These calculated values have been blurred a little, so none is exact.

Note on interstitial Cl at the In<sub>0.5</sub>Al<sub>0.5</sub>As/In<sub>0.5</sub>Ga<sub>0.5</sub>As(001) interface (1.44×10¹⁴ per cm²): interface segregation energy with respect to a bulk-like site in In<sub>0.5</sub>Ga<sub>0.5</sub>As with approximate r2SCAN meta-GGA is -0.16 eV.
The table lists the approximate r2SCAN meta-GGA interface segregation energy with respect to a bulk-like site in GaAs for Sc in place of Al or Ga at the interface of AlAs on GaAs(001) (1.56×10¹⁴ per cm²) as about -0.13 eV.
[approximate HSE06 hybrid DFT] The interface segregation energy with respect to a bulk-like site in AlN for Te substituting for N at the AlN/GaN(0001) heterointerface (2.85×10¹⁴ per cm²) is about -1.06 eV.
With exchange and correlation described by approximate r2SCAN meta-GGA, the segregation energy relative to bulk germanium for Si substituting for Ge at the interface between GaAs and the Ge(001) substrate (1.55×10¹⁴ per cm²) is about -0.15 eV.
Checked the approximate r2SCAN meta-GGA interface segregation energy with respect to a bulk-like site in GaN for S substituting for N at the Al<sub>0.25</sub>Ga<sub>0.75</sub>N/GaN(0001) heterointerface (2.85×10¹⁴ per cm²) and got about 0.01 eV.
Based on approximate r2SCAN meta-GGA, the interface segregation energy with respect to a bulk-like site in Al<sub>0.25</sub>Ga<sub>0.75</sub>As for Se substituting for As at the Al<sub>0.25</sub>Ga<sub>0.75</sub>As/GaAs(001) heterointerface (1.56×10¹⁴ per cm²) is estimated at 0.0 eV.
We consider B replacing Al or Ga at the interface of Al<sub>0.5</sub>Ga<sub>0.5</sub>As grown on GaAs(001) (0.78×10¹⁴ per cm²), for which the approximate r2SCAN meta-GGA interface segregation energy with respect to a bulk-like site in Al<sub>0.5</sub>Ga<sub>0.5</sub>As is -0.1 eV.
In the case of Mg replacing Ga or In at the interface of In<sub>0.5</sub>Ga<sub>0.5</sub>As grown on InP(001) (0.72×10¹⁴ per cm²), the interface segregation energy with respect to a bulk-like site in In<sub>0.5</sub>Ga<sub>0.5</sub>As from approximate r2SCAN meta-GGA is 0.12 eV.
For interstitial H at the Al<sub>0.25</sub>Ga<sub>0.75</sub>As/GaAs(001) interface (1.56×10¹⁴ per cm²), the interface segregation energy with respect to a bulk-like site in Al<sub>0.25</sub>Ga<sub>0.75</sub>As at the approximate r2SCAN meta-GGA level of theory is -0.05 eV.
For Mg in place of Ge or Si at the interface of Si0.5Ge0.5 on Si(110) (1.19×10¹⁴ per cm²) (remark: another sort of site lies lower; the alloy is an ordered stand-in), the segregation energy relative to bulk silicon expected from approximate HSE06 hybrid DFT is -0.54 eV.
The predicted segregation energy relative to bulk germanium for Se in place of Ge or Si at the interface of Ge on Si(111) (1.95×10¹⁴ per cm²), using approximate HSE06 hybrid DFT, is about -0.14 eV.
Estimated interface segregation energy with respect to a bulk-like site in GaAs for Al in place of Ga or In at the interface of In0.5Ga0.5P on GaAs(001) (1.56×10¹⁴ per cm²) (approximate HSE06 hybrid DFT): about -0.10 eV.
The value we adopt for the approximate HSE06 hybrid DFT interface segregation energy with respect to a bulk-like site in Si<sub>0.75</sub>Ge<sub>0.25</sub> of Si<sub>0.75</sub>Ge<sub>0.25</sub> on (001) Si with Al substitution for either Ge or Si at the interface (1.69×10¹⁴ per cm²) (remark: the alloy is an ordered stand-in) is 0.06 eV.
The approximate r2SCAN meta-GGA number for the segregation energy relative to bulk silicon of Mg in place of Ge or Si at the interface of Si0.75Ge0.25 on Si(001) (1.69×10¹⁴ per cm²) (remark: the alloy is an ordered stand-in) is -0.28 eV.
Here the segregation energy relative to bulk silicon for Si<sub>0.75</sub>Ge<sub>0.25</sub> on (001) Si with N substitution for either Ge or Si at the interface (1.69×10¹⁴ per cm²) (remark: another sort of site lies lower; the alloy is an ordered stand-in; a nearly equal site gives another shift) is given by approximate HSE06 hybrid DFT as about -0.2 eV.
